Compound  Symmetry  System  Functional  WF [eV]
(111)-oriented V₇₅Pt₂Rh₃ surface  Pm-3m  -  ML-r²SCAN  4.0
VPd15B8  Cm  (001) surface  ML-r²SCAN  4.6
(310)-oriented P₃Po surface  Pm-3n  -  ML-r²SCAN  4.5
Hf3TaC2P2  R3m  (11-26) surface  ML-r²SCAN  3.9
(021)-oriented K₂Ag₅Te₅ surface  Cmcm  -  ML-r²SCAN  4.6
(20-1)-oriented LaCu₂F₆ surface  C2/m  -  ML-r²SCAN  5.3
(103)-oriented CrNb₂O₃ surface  P4/mmm  -  ML-r²SCAN  3.7
(103)-oriented NbVCo surface  Imma  -  ML-r²SCAN  4.2